Estimates, from a fitted model

Columns: ML-estimated Debye characteristic temperature [K]; ML-estimated thermal conductivity k [W m⁻¹ K⁻¹]; ML-estimated volume per atom [Å³/atom]; ML-estimated highest phonon frequency [cm⁻¹]; ML-estimated shear modulus [gigapascals]
Ca₂RhSn₃ 249 14.4 24.2 224 33.3
Ba2Nd0.29Mn0.71MoO6 386 1.89 14.12 792 62
FeLaO₅Zr 468 3.30 12.94 757 67
AgAs₂Er 249 16.1 19.93 202 39.9
Mo₀.₃₉Fe₀.₆₁ 455 11.7 12.74 315 99
Sn₂W 297 14.3 20.4 213 74
Ba3Tl2(SnS4)2 179 0.72 28.8 350 14.8
Ge₁₂LaZn₄ 301 11.6 19.95 259 40.0